# Neural-network predictions for real and hypothetical materials

We ran ML-r2SCAN on CoV3O9 (No. 193) and found that its hole mass is 7.3 m_e.
When C14H12Se8SZn (P2/c) is calculated with ML-r2SCAN+rVV10, the electron effective mass is 1.95 m_e.
We ran ML-r2SCAN+rVV10 on a film of tetragonal Nb4N5(100) on hexagonal AgAlO2(11-20) (remark: this method failed a lab check) and found that its work of separation is 2.01 J/m².
When the (101) facet of CaPt2Ge2 (No. 129) is calculated with ML-r2SCAN, the surface energy is 0.96 J/m2.
We ran ML-r2SCAN with hybrid band edges on amorphous B0.7Y0.3O0.91N0.39 on 4H-SiC (remark: a learned potential made the glass; this method failed a lab check) and found that its electron barrier is 1.72 eV.
We ran ML-r2SCAN on rhodium containing dissolved tantalum at 550 kelvin and found that its free energy of segregation to grain boundaries is -0.19 eV.
When monolayer GaTe on a CoSi2(111) electrode is calculated with ML-r2SCAN+rVV10 with HSE06 band edges (remark: this method failed a lab check), the electron barrier is 1.27 eV.
We ran ML-r2SCAN with HSE06 band edges on Tb on Cd's site in Cd2SnGeP4 (I-4) (remark: further charges may be stable; 4f levels left out) and found that its transition level above valence band (+1/0) is 1.42 eV.
When interstitial H in K3VO3Se (R3c) is calculated with an ML model of the study of a defect (r2SCAN, against HSE06's band edges) (remark: further charges may be stable), the defect's formation energy in mid-gap, under the growth that favours it is 1.23 eV.
When the (111) facet of VIr3 (No. 221) is calculated with ML-BEEF-vdW, on RPBE's structures, the adsorption energy of OOH by BEEF-vdW is 2.86 eV.
We ran ML-r2SCAN on KGdTm6Ga2PdO15 (No. 2) (remark: without LO-TO splitting) and found that its highest zone-center phonon is 713 cm-1.
We ran ML-r2SCAN on Ca2Rh2Al (No. 71) and found that its shear modulus is 33.7 GPa.
When an a-Si0.9Hf0.1O2 gate dielectric on InGaAs2 is calculated with ML-r2SCAN with hybrid band edges (remark: a learned potential made the glass; this method failed a lab check), the electron barrier is 4.62 eV.
We ran ML-r2SCAN on ZnGa2SiO6 (No. 57) and found that its bulk modulus is 157 GPa.
We ran ML-r2SCAN+rVV10 with HSE06 band edges on rhombohedral KDyS2(0001) on cubic BeSe(110) (remark: 4f levels left out) and found that its valence offset (film less substrate) is 2.71 eV.
When a-Ta0.48Si0.35Sc0.1Ti0.07O2.19 is calculated with an ML model of a learned potential, the density is 4.80 g/cm³.
When CsCd4P3 (No. 123) is calculated with ML-r2SCAN+rVV10, the mean lattice thermal conductivity with one isotope of each element at 300 K by the Boltzmann equation in r2SCAN is 1.44 W/(m K).
When monolayer SnS on an As(0001) electrode is calculated with ML-r2SCAN+rVV10 with HSE06 band edges (remark: this method failed a lab check), the electron barrier is 1.24 eV.
We ran ML-r2SCAN on MgAl2Ga2 (No. 139) and found that its shear modulus is 19.6 GPa.
When ZrBi on AlSb(001) is calculated with ML-r2SCAN with HSE06 band edges (remark: this method failed a lab check), the electron barrier is 0.83 eV.
We ran ML-r2SCAN on a-Ta0.48Hf0.34Mg0.18O2.06 (remark: a learned potential made the glass) and found that its static dielectric constant is 17.7.
When the (100) surface of Rb3Sr2Cu3S3O12F7 (C2/c) is calculated with ML-r2SCAN+U, the ionization potential is 6.45 eV.
We ran ML-r2SCAN+rVV10 with HSE06 band edges on a tetragonal TaNi2(110) contact to cubic PbSe(100) (remark: this method failed a lab check) and found that its electron barrier is -0.19 eV.
When a vacant La site (VLa) in La2O2(TeO4) (No. 15) is calculated with ML-HSE06 (remark: further charges may be stable), the transition level above valence band (+1/0) is 1.56 eV.
We ran ML-r2SCAN on a dilute solid solution of silicon in W (No. 191) and found that its heat of solution from its element is 0.41 eV.
When a film of cubic InAs(110) on tetragonal BaTiO3(100) is calculated with ML-r2SCAN+rVV10 (remark: this method failed a lab check), the work of separation is 0.57 J/m².
We ran ML-HSE06 on the (331) facet of BaF2 (No. 225) (from the bulk band edges) and found that its ionization potential is 8.39 eV.
When RbHg2Cl5 (No. 11) is calculated with ML-r2SCAN, the electronic permittivity is 3.36.
We ran ML-r2SCAN+rVV10 with HSE06 band edges on cubic Xe(111) on cubic CsH(100) and found that its valence offset (film less substrate) is -4.27 eV.
We ran ML-r2SCAN+rVV10 on monolayer PdS2 on a RuAl(110) electrode and found that its unrelaxed work of separation is 2.84 J/m².
When Ag2Pd3Te8 (C2/m) is calculated with ML-r2SCAN, the plasma frequency is 3.01 eV.
When an a-Ti0.8Be0.2O1.8 gate dielectric on InP is calculated with ML-r2SCAN with hybrid band edges (remark: a learned potential made the glass; this method failed a lab check), the electron barrier is 1.29 eV.